Surrogate-model predictions

| compound | case | method | remark | transition level above valence band (+1/0) [eV] |
|---|---|---|---|---|
| polar orthorhombic HfO2 | complex of substitutional Al on the Hf sublattice and a Mn atom occupying a Hf site | ML-estimated HSE06 | shallow levels aren't counted | 1.06 |